Estimates from a network trained on simulations for real and hypothetical materials

Within ML-r²SCAN, BaMg₂CuGe in I4mm, no. 107 is found to have a plasma frequency of 4.0 eV.
ZrSi₃O₈ in P3₂21, no. 154 was studied in ML-HSE, where its static dielectric constant equals 5.7.
Within ML-r²SCAN+rVV10, P4132 Nb3Al2C(110) on Pm-3m HoHg(111) (remark: this method failed a lab check) is found to have a work of separation of 3.0 J/m².
Within ML-r²SCAN+rVV10, Cu(001) on Si-ended W5Si3(110) (W5Si3 structure) (remark: this method failed a lab check) is found to have a work of separation of 3.1 J/m².
Within ML-r²SCAN, TiTa₃C₄(201) in Cmmm, no. 65 is found to have a surface energy of 1.7 J/m2.
the InAs₁₋ₓSbₓ (x = 0.1875)–InₓGa₁₋ₓAs (x = 0.8125) heterointerface, pseudomorphic on In₀.₆₈₇₅Ga₀.₃₁₂₅As(001) was studied in ML-HSE06 + SOC (remark: this method failed a lab check), where its hole barrier from the first layer into the second equals 0.3 eV.
Within ML-r²SCAN+rVV10, a Ru(101̄0) contact to single-layer WSe₂ is found to have a unrelaxed work of separation of 1.3 J/m².
Within ML-r²SCAN, BaCoRuGa₂ in I4̄m2, no. 119 is found to have a bulk modulus of 57 GPa.